Neural-network predictions for possibly hypothetical materials (not calculations).

| crystal | space group | functional | total magnetic moment per atom [Bohr magnetons per atom] |
|---|---|---|---|
| tetragonal Co1 Nb4 Si1 | I422, No. 97 | ML-DFT (r2SCAN) | 0.00 |